Machine-learning estimates, not calculations

compound  theory  ideal work of separation [J m⁻²]
P-6m2 LiPd (10-10) deposited on I4/mmm Mn2Au (103)  ML-estimated r²SCAN+rVV10  3.18
Fm-3m DyH2 (110) deposited on R-3 Mo3Te4 (10-11)  ML-estimated r²SCAN+rVV10  1.34